Machine-learning estimates, not calculations

Crystal & Method & Remark & Work of separation W_sep [J m-2] \\
\hline
hexagonal Ti5Si3(10-10)/chalcopyrite CuInTe2(110) & ML-predicted r²SCAN+rVV10 & this method failed a lab check: work of separation & 2.14 \\
cubic VH2(111)/rhombohedral MgTiO3(0001) & ML-predicted r²SCAN+rVV10 & this method failed a lab check: work of separation & 1.47 \\
cubic RbF(100)/hexagonal InGaO3(0001) & ML-predicted r²SCAN+rVV10 & - & 0.48 \\
Cmcm CaAg(010) on Pbcm TlF(100) & ML-predicted r²SCAN+rVV10 & this method failed a lab check: work of separation & 0.57 \\
half-Heusler LiAlSi(110)/rhombohedral NaYS2(10-14) & ML-predicted r²SCAN+rVV10 & - & 0.73 \\
Zn(0001)/LiTaO3(10−10) & ML-predicted r²SCAN+rVV10 & this method failed a lab check: a work of adhesion's change between two substrates & 0.55 \\
hexagonal HfB2(0001)/orthorhombic Pd7Se4(110) & ML-predicted r²SCAN+rVV10 & - & 4.5 \\
rock-salt ThSe(100)/cubic BaSnO3(100) & ML-predicted r²SCAN+rVV10 & this method failed a lab check: work of separation & 4.14 \\
B2 HoMg(100)/cubic LaTe(100) & ML-predicted r²SCAN+rVV10 & - & 1.3 \\
hexagonal WC(11-20)/rock-salt InTe(100) & ML-predicted r²SCAN+rVV10 & - & 1.78 \\
hexagonal Co(10-10)/trigonal CaZn2As2(0001) & ML-predicted r²SCAN+rVV10 & this method failed a lab check: work of separation & 1.99 \\
Cmcm HfGe2(010) on P42/mnm TaO2(100) & ML-predicted r²SCAN+rVV10 & - & 1.63 \\
Ce(001)/MoO2(100) & ML-predicted r²SCAN+rVV10 & this method has passed no lab check, and failed one on pairs that react & 2.96 \\
tetragonal AlInP2(100) [zincblende (110)]/spinel ZnAl2S4(110) & ML-predicted r²SCAN+rVV10 & - & 0.75 \\
fcc Ag(111)/cubic YIr2(110) & ML-predicted r²SCAN+rVV10 & - & 2.61 \\
cubic ZrB12(111)/tetragonal CoPt(001) & ML-predicted r²SCAN+rVV10 & - & 5.62 \\
CsCl-type TmTl(100)/hexagonal MoN(10-10) & ML-predicted r²SCAN+rVV10 & - & 3.66 \\
Cu(111)/Co-terminated CoSi(111) & ML-predicted r²SCAN+rVV10 & this method has passed no lab check, and failed one on pairs that react & 2.92 \\
zircon-type HfSiO4(110)/xenotime TbPO4(110) & ML-predicted r²SCAN+rVV10 & - & 1.52 \\
cubic CsPbCl3(110)/tetragonal Cu2ZnGeSe4(001) & ML-predicted r²SCAN+rVV10 & - & 0.3 \\
α-Ti3AlC2(0001)/hexagonal WS2(0001) & ML-predicted r²SCAN+rVV10 & this method failed a lab check: work of separation & 2.42 \\
1T-PdTe2(0001)/cubic SnTe(111) & ML-predicted r²SCAN+rVV10 & this method failed a lab check: work of separation & 0.41 \\
MAX-phase Zr2InN(0001)/orthorhombic Bi2GeO5(100) & ML-predicted r²SCAN+rVV10 & this method failed a lab check: work of separation & 4.67 \\
monoclinic NbSe3(10-1)/monoclinic Ni5Ge3(110) & ML-predicted r²SCAN+rVV10 & - & 1.03 \\